Surrogate-model predictions

{"formula": "monoclinic HfO2", "sg": "P21/c", "case": "Co at an interstitial site next to one P atom in place of a host Hf atom", "xc": "ML-estimated HSE06", "remark": "shallow levels aren't counted", "thermodynamic -3/-4 level above the valence band [eV]": 5.43}